Machine-learning estimates, not calculations

ML-estimated HSE06 hybrid DFT predicts that the Mg_{C}-Cr_{C} complex in cubic diamond (C) has an association energy ((Cr_{C}–Mg_{C})^{-} formed from Cr_{C}^{0} + Mg_{C}^{-}, isolated defects minus complex) of 3.91 eV.

ML-HSE06 hybrid DFT gives the Mn_{Ga}-La_{Ga} complex in 3C-GaP an association energy ((La_{Ga}–Mn_{Ga})^{-} formed from La_{Ga}^{0} + Mn_{Ga}^{-}, isolated defects minus complex) of 0.11 eV.

ML-predicted HSE06 hybrid DFT predicts that Fe on Ga's site next to interstitial N in beta-Ga2O3 (C2/m) has an association energy ((Fe_{Ga}–N_{i})^{-} formed from Fe_{Ga}^{0} + N_{i}^{-}, isolated defects minus complex) of 0.27 eV.

estimated HSE06 hybrid DFT predicts that the Ca_{Ga}-Ba_{Ga} complex in wurtzite GaN has an association energy ((Ba_{Ga}–Ca_{Ga})^{-} formed from Ba_{Ga}^{0} + Ca_{Ga}^{-}, isolated defects minus complex) of 0.31 eV.

surrogate HSE06 hybrid DFT predicts that In on Hf's site next to interstitial Be in monoclinic HfO2 (P21/c) has an association energy (neutral defects, isolated defects minus complex) of 3.81 eV.

surrogate HSE06 hybrid DFT gives the Mn_{Al}-Ca_{Al} complex in 2H-AlN an association energy ((Ca_{Al}–Mn_{Al})^{0} formed from Ca_{Al}^{-} + Mn_{Al}^{+}, isolated defects minus complex) of 0.84 eV.

ML-predicted HSE06 hybrid DFT gives the Li_{Zn}-Ag_{Zn} complex in zincblende ZnS an association energy ((Ag_{Zn}–Li_{Zn})^{2-} formed from Ag_{Zn}^{-} + Li_{Zn}^{-}, isolated defects minus complex) of -0.4 eV.

surrogate HSE06 hybrid DFT gives Hf on C's site next to P on Si's site in 4H-SiC (P63mc) an association energy ((Hf_{C}–P_{Si})^{3+} formed from Hf_{C}^{2+} + P_{Si}^{+}, isolated defects minus complex) of -0.11 eV.

estimated HSE06 hybrid DFT gives the Mg_{Zn}-La_{Zn} complex in zincite (ZnO) an association energy (neutral defects, isolated defects minus complex) of 0.02 eV.

ML-HSE06 hybrid DFT gives the Sc_{Si}-Fe_{Si} complex in sinoite (Si2N2O) an association energy ((Fe_{Si}–Sc_{Si})^{0} formed from Fe_{Si}^{0} + Sc_{Si}^{0}, isolated defects minus complex) of 0.64 eV.

ML-HSE06 hybrid DFT predicts that the Li_{Be}-Br_{O} complex in alpha-BeO has an association energy ((Br_{O}–Li_{Be})^{0} formed from Br_{O}^{+} + Li_{Be}^{-}, isolated defects minus complex) of 1.09 eV.

ML-predicted HSE06 hybrid DFT gives the Te_{O}-Ba_{Zr} complex in monoclinic ZrO2 an association energy ((Ba_{Zr}–Te_{O})^{2-} formed from Ba_{Zr}^{2-} + Te_{O}^{0}, isolated defects minus complex) of 0.84 eV.

surrogate HSE06 hybrid DFT predicts that the Si_{Zn}-Cd_{Zn} complex in sphalerite ZnSe has an association energy ((Cd_{Zn}–Si_{Zn})^{0} formed from Cd_{Zn}^{0} + Si_{Zn}^{0}, isolated defects minus complex) of 0.25 eV.

ML-predicted HSE06 hybrid DFT predicts that the Cl_{i}-Au_{Si} complex in Si-I has an association energy ((Au_{Si}–Cl_{i})^{-} formed from Au_{Si}^{-} + Cl_{i}^{0}, isolated defects minus complex) of 1.43 eV.

ML-predicted HSE06 hybrid DFT gives the Li_{i}-Zn_{Ge} complex in diamond-cubic Ge (#227) an association energy (Fermi level at the valence band maximum, isolated defects minus complex) of 0.71 eV.

ML-HSE06 hybrid DFT gives C on Te's site next to interstitial Te in ZnTe (F-43m) an association energy ((C_{Te}–Te_{i})^{+} formed from C_{Te}^{0} + Te_{i}^{+}, isolated defects minus complex) of 1.57 eV.

ML-predicted HSE06 hybrid DFT gives the V_{O}-Cd_{Sn} complex in rutile SnO2 (#136) an association energy (Fermi level at the valence band maximum, isolated defects minus complex) of 0.68 eV.

ML-predicted HSE06 hybrid DFT gives Ge on Ti's site next to Na on Ti's site in anatase TiO2 (I41/amd) an association energy (Fermi level in the middle of the gap, isolated defects minus complex) of 0.12 eV.

ML-estimated HSE06 hybrid DFT predicts that the O_{As}-Fe_{B} complex in cubic BAs (#216) has an association energy ((Fe_{B}–O_{As})^{-} formed from Fe_{B}^{-} + O_{As}^{0}, isolated defects minus complex) of 1.5 eV.

surrogate HSE06 hybrid DFT gives Ga on W's site next to Ta on W's site in 2H-WS2 (P63/mmc) an association energy ((Ga_{W}–Ta_{W})^{2-} formed from Ga_{W}^{-} + Ta_{W}^{-}, isolated defects minus complex) of -0.51 eV.

ML-estimated HSE06 hybrid DFT predicts that interstitial F next to interstitial O in bixbyite In2O3 (Ia-3) has an association energy (Fermi level at the conduction band minimum, isolated defects minus complex) of -0.03 eV.

surrogate HSE06 hybrid DFT predicts that the Sn_{In}-Cl_{As} complex in CuAu-I ordered InGaAs2 (ordered arrangement of the alloy atoms) has an association energy ((Cl_{As}–Sn_{In})^{2+} formed from Cl_{As}^{+} + Sn_{In}^{+}, isolated defects minus complex) of -0.19 eV.

surrogate HSE06 hybrid DFT gives the N_{i}-C_{O} complex in α-quartz SiO2 an association energy ((C_{O}–N_{i})^{3+} formed from C_{O}^{2+} + N_{i}^{+}, isolated defects minus complex) of 2.01 eV.

ML-HSE06 hybrid DFT gives interstitial Na next to interstitial Si in beta-Si3N4 (P63/m) an association energy ((Na_{i}–Si_{i})^{+} formed from Na_{i}^{+} + Si_{i}^{0}, isolated defects minus complex) of 0.65 eV.